Estimated by a model fitted to DFT

tetragonal WSi2 (101)/hexagonal TaSi2 (0001) interface / ML-estimated r2SCAN+rVV10 / ideal work of separation (W_sep): 3.31 J/m^2
perovskite LaRhO3 (100)/mullite-type Bi2Al4O9 (010) interface / ML-estimated r2SCAN+rVV10 / ideal work of separation (W_sep): 0.79 J/m^2
hexagonal Ta3AlC2 (0001)/hexagonal HfB2 (10-11) interface / ML-estimated r2SCAN+rVV10 / ideal work of separation (W_sep): 4.69 J/m^2
cubic Ir (111)/orthorhombic PtSi (101) interface / ML-estimated r2SCAN+rVV10 / ideal work of separation (W_sep): 3.83 J/m^2
Im-3m Ta(110) on R-3m SrNiF6(11-20) / ML-estimated r2SCAN+rVV10 (remark: this method failed a lab check: work of separation) / ideal work of separation (W_sep): 5.16 J/m^2
cubic TiC (100)/tetragonal CuAlSe2 (110) interface / ML-estimated r2SCAN+rVV10 (remark: this method failed a lab check: work of separation) / ideal work of separation (W_sep): 0.94 J/m^2
P63/mmc Cr2AlC(0001) on Fm-3m ZrB12(111) / ML-estimated r2SCAN+rVV10 / ideal work of separation (W_sep): 6.38 J/m^2
trigonal SrMg2N2 (10-11)/TiO2 (101) [P4_2/mnm] interface / ML-estimated r2SCAN+rVV10 / ideal work of separation (W_sep): 1.68 J/m^2
cubic SrPd2 (111)/trigonal MgBr2 (0001) interface / ML-estimated r2SCAN+rVV10 (remark: this method failed a lab check: work of separation) / ideal work of separation (W_sep): 0.47 J/m^2
bcc Ta (110)/orthorhombic AgCuS (100) interface / ML-estimated r2SCAN+rVV10 (remark: this method failed a lab check: work of separation) / ideal work of separation (W_sep): 3.11 J/m^2
La(111) on SiC(10−10) (4H structure) / ML-estimated r2SCAN+rVV10 (remark: this method failed its lab check) / separation work: 3.33 J/m^2
rhombohedral Y2C (10-14)/cubic TbHg (100) interface / ML-estimated r2SCAN+rVV10 / ideal work of separation (W_sep): 2.4 J/m^2